Machine-learning estimates, not calculations

fluorite CeO2, nitrogen at an oxygen site beside nitrogen at an oxygen site by estimated HSE06 → fixed-charge binding energy for N_O(+2) + N_O(+2) → N_O–N_O(+4) 2.87 eV
monoclinic ZrO2, complex of one Mn atom in an interstitial position and Ti substituting for Zr at nearest-neighbour separation by estimated HSE06 (remark: shallow levels aren't counted) → transition level for +1/0 relative to the VBM 3.38 eV
wurtzite AlN, Ta_Al substitutional defect immediately neighbouring Ga occupying one Al site by ML-estimated HSE06 → binding energy (Fermi level at the valence band's top) -0.01 eV
zinc-blende BAs, nearest-neighbour pair of substitutional O on the As site and Be at a site normally held by B by surrogate HSE06 → binding energy evaluated at the conduction band's bottom 0.75 eV
rutile GeO2, nearest-neighbour configuration of the Cr interstitial and a single Be interstitial by surrogate HSE06 → complex binding energy, Be_i(+2) + Cr_i(+1) → Be_i–Cr_i(+3) -0.37 eV
wurtzite GaN [P63mc], As_N-Nb_Ga complex by ML-predicted HSE06 → Fermi-level-dependent binding energy at the conduction band's bottom 0.45 eV
3C-SiC, 0 state of Cd_C with a neighbouring V_C by ML-estimated r2SCAN → energy barrier for diffusion (excluding formation) 5.72 eV
bulk hexagonal BN, Fe on B's site next to Mg on B's site by ML-estimated HSE06 → binding energy of the pair in charge state 0 1.16 eV
monoclinic HfO2 [P21/c], O_Hf-O_i complex by estimated HSE06 (remark: shallow levels aren't counted) → -2/-4 level relative to the VBM 3.92 eV
theta-Al2O3, substitutional B on the Al sublattice next to a Li interstitial by ML-estimated HSE06 (remark: shallow levels aren't counted) → E(+1/-1) − E_VBM 6.07 eV
zinc-blende InP, complex of the B_In substitutional defect and Nb at a site normally held by In at nearest-neighbour separation by ML-predicted HSE06 → binding energy for B_In(0) + Nb_In(+1) → B_In–Nb_In(+1) 0.06 eV
cuprite Cu2O, nearest-neighbor pair of Si on the O site and substitutional N on the O sublattice by ML-predicted HSE06 (remark: shallow levels aren't counted) → transition level for 0/-1 relative to the VBM 0.98 eV